Estimated by a model fitted to DFT

Crystal; Theory; Remark; Ideal work of separation (W_sep) [J m⁻²]
R-3m NaHoS2(10-11) with a P4/nmm SnO(001) overlayer; ML-estimated r2SCAN+rVV10; -; 0.3
Fm-3m AcH2(110) on R-3m KNdS2(10-14); ML-estimated r2SCAN+rVV10; this method failed a lab check: work of separation; 0.9
I-42d CuInS2(110) on Cmm2 V2MoO8(010); ML-estimated r2SCAN+rVV10; -; 0.7
Fddd TiGe2(001) with a P63/mmc C(0001) overlayer; ML-estimated r2SCAN+rVV10; -; 0.5
Pm-3m YbIn(111) with a P6/mmm La10Si8O3(10-10) overlayer; ML-estimated r2SCAN+rVV10; -; 2
Fm-3m Rb2Te(111) with a Fm-3m Rh2P(111) overlayer; ML-estimated r2SCAN+rVV10; this method failed a lab check: work of separation; 0.6
P4/nmm Bi2OS2(001) with a Pm-3m ZrIr3(111) overlayer; ML-estimated r2SCAN+rVV10; this method failed a lab check: work of separation; 1.8
Pm-3m HoTl(111) with an I4/mmm In(101) overlayer; ML-estimated r2SCAN+rVV10; -; 1.8
F-43m AlAs(111)A with a R-3m Ba2PCl(0001) overlayer; ML-estimated r2SCAN+rVV10; -; 0.7
P-6m2 WC(11-20) with a Pm-3m PaIr3(100) overlayer; ML-estimated r2SCAN+rVV10; -; 4.8
R-3m B6As(10-11) with a Fm-3m ZrO2(111) overlayer; ML-estimated r2SCAN+rVV10; -; 1.5
Fm-3m Au(111) with a Pnma TiB(101) overlayer; ML-estimated r2SCAN+rVV10; -; 4.1
Pnma IrGe(011) with a Fm-3m Au(111) overlayer; ML-estimated r2SCAN+rVV10; -; 2
Fm-3m SrS(100) with an Im-3m Cr(100) overlayer; ML-estimated r2SCAN+rVV10; this method failed a lab check: work of separation; 0.8
Pm-3m ZrRh3(110) with a P63/mmc Nb2AlC(0001) overlayer; ML-estimated r2SCAN+rVV10; -; 5.4
Fm-3m CaF2(111) with a P42/nmc Nb4O5(201) overlayer; ML-estimated r2SCAN+rVV10; this method failed a lab check: work of separation; 0.8